| compound | space group | system | theory | remark | result |
|---|---|---|---|---|---|
| ordered In₀.₇₅Al₀.₂₅As | P-43m, cubic | magnesium-for-aluminum substitution (Mg_Al) | ML-r2SCAN+rVV10 with HSE06 band edges | further charges may be stable | transition level above valence band (0/-1) 0.04 eV |
| SrIn4Sn3 | P4/mmm | - | ML-DFT-r2SCAN | - | plasma frequency 5.29 eV |
| GaNi₆Rh | P1, triclinic | - | ML-DFT-r2SCAN | - | predicted band gap 0.00 eV |
| C6H8NNaO5 | P63/mmc | H vacancy | ML-r2SCAN with HSE06 band edges | further charges may be stable | transition level above valence band (+1/0) 1.10 eV |